Neural-network predictions for materials that may not exist:

With ML-r2SCAN+U, we obtain for RbAcPtO3 [C2/m] a formation energy of -2.18 eV per atom.

With ML-rev-vdW-DF2, we obtain for CrZr3S8 [R-3m, rhombohedral] a formation energy of -1.31 eV per atom.

Calculations on BaBi2FeO6 [R3, rhombohedral] with ML-r2SCAN+U yield a formation energy of -1.71 eV per atom.

Calculations on Cr2Sn15Ir18 [P-1] with ML-r2SCAN yield a formation energy of -0.19 eV per atom.

Calculations on Ba3Sc2H2O5 [Pm, monoclinic] with ML-r2SCAN yield a formation energy of -2.75 eV per atom.

Calculations on Li6Ge2SiS9 [Cc] with ML-r2SCAN+rVV10 yield a formation energy of -1.10 eV per atom.

Calculations on K3Gd(BBr4)6 [P-4m2, tetragonal] with ML-r2SCAN yield a formation energy of -1.01 eV per atom.

Calculations on NiGe(LaO3)2 [R-3, rhombohedral] with ML-HSE06 yield a formation energy of -2.67 eV per atom.